Machine-learning estimates, not calculations

Crystal & Theory & Remark & Separation work [J/m2] \\
\hline
Ni$_3$N(10$\bar{1}$1) (P6$_3$22)/SrCaSi(100) (Pnma) interface & estimated r2SCAN+rVV10 & this method failed a lab check: work of separation & 2.47 \\
WSi$_2$(110) (I4/mmm)/FeGa$_3$(111) (P4$_2$/mnm) interface & estimated r2SCAN+rVV10 & this method failed a lab check: work of separation & 2.63 \\
NbGa$_3$(001) (I4/mmm)/Nb$_3$Pt(100) (Pm$\bar{3}$n) interface & estimated r2SCAN+rVV10 & - & 4.19 \\
PbS(100) (Fm$\bar{3}$m)/Ag$_2$O(100) (Pn$\bar{3}$m) interface & estimated r2SCAN+rVV10 & - & 1.32 \\
Aea2 Si2CN4(100) on Cmc21 BaZnF4(010) & estimated r2SCAN+rVV10 & - & 0.9 \\
Fm-3m RbBr(100) on R-3m ScAlCO(01-12) & estimated r2SCAN+rVV10 & - & 0.32 \\
Pm-3m ScRh3(100) on P63/mmc V2AlC(10-10) & estimated r2SCAN+rVV10 & - & 3.75 \\
Pd$_3$Te$_2$(110) (Cmcm)/TiAl(110) (P4/mmm) interface & estimated r2SCAN+rVV10 & - & 3.14 \\
Ni$_3$C(10$\bar{1}$4) (R$\bar{3}$c)/Cs(100) (Im$\bar{3}$m) interface & estimated r2SCAN+rVV10 & - & 1.13 \\
W(110) (Im$\bar{3}$m)/OsAl$_2$(001) (I4/mmm) interface & estimated r2SCAN+rVV10 & this method failed a lab check: work of separation & 4.1 \\
P-4m2 InGaP2(112) [zincblende (110)] on Fm-3m NaBr(110) & estimated r2SCAN+rVV10 & - & 0.64 \\
NbP(101) (I4$_1$md)/Ag$_3$Sn(001) (Pmmn) interface & estimated r2SCAN+rVV10 & - & 2.05 \\